| Compound | Space group | System | Theory | Remark | Transition level above valence band (+1/0) [eV] |
|---|---|---|---|---|---|
| Li2GdY15O25 | C2 | O on Gd's site | ML-HSE06 | further charges may be stable | 1.13 |
| BaCa2As2 | P-3m1 | Ca self-interstitial | ML-HSE06 | further charges may be stable | 2.08 |
| SrTaF7 | Pa-3 | F self-interstitial | ML-HSE06 | further charges may be stable | 1.46 |
| CaZn(CO3)2 | R-3 | N on O's site | ML-r2SCAN with HSE06 band edges | further charges may be stable | 0.83 |
| BiAlS3 | Pm | Br-for-S substitution | ML-r2SCAN+rVV10 with HSE06 band edges | further charges may be stable | 2.32 |
| MgGa2S4 | Fddd | Ga on Mg's site | ML-DD-RSH-CAM | further charges may be stable | 2.93 |
| RbAgSe4 | P2_12_12_1 | N-for-Se substitution | ML-HSE06 | further charges may be stable | 0.33 |
| ordered Ga0.25Al0.75N | P-43m | As-for-N substitution | ML-HSE06 | further charges may be stable | 1.20 |
| CdTe | P6_422 | interstitial H | ML-HSE06 | further charges may be stable | 0.96 |
| Cs2Te3 | Cmc2_1 | Br-for-Te substitution | ML-HSE06 | further charges may be stable | 0.66 |
| Li2InYO4 | P-3m1 | Li on In's site | ML-HSE06 | further charges may be stable | 0.64 |
| K2ZrSi3O9 | P6_3/m | Ti-for-Zr substitution | ML-HSE06 | further charges may be stable | 0.72 |
| NaAu(BrO3)4 | P1 | Na vacancy | ML-HSE06 | further charges may be stable | 0.47 |
| Li14Cd2O9 | P-3 | Li self-interstitial | ML-HSE06 | further charges may be stable | 4.30 |
| Zn6Sn5Sb12 | I-43m | Al-for-Zn substitution | ML-HSE06 | further charges may be stable | 0.64 |
| InSb2S4Cl | C2/m | Sn-for-In substitution | ML-r2SCAN+rVV10 with HSE06 band edges | further charges may be stable | 1.68 |
| BiAsO4 | P2_1/m | O self-interstitial | ML-HSE06 | further charges may be stable | 1.13 |
| Lu3TaO7 | P21/c | Lu vacancy | ML-HSE06 | further charges may be stable | 1.06 |
| Ag2MgGeO4 | I-4 | La-for-Ag substitution | ML-HSE06 | further charges may be stable | 1.95 |
| ScOCl | Pmmn | missing Cl atom | ML-HSE06 | further charges may be stable | 4.72 |
| InO | I4/mmm | interstitial H | ML-r2SCAN with HSE06 band edges | further charges may be stable | 1.58 |
| PbO | P4/nmm | Er-for-Pb substitution | ML-HSE06 | further charges may be stable; 4f levels left out | 1.91 |
| BCuO2 | P1 | interstitial H | ML-HSE06 | further charges may be stable | 0.73 |
| Cd2TeSe | I-42d | Ge on Te's site | ML-HSE06 | further charges may be stable | 0.46 |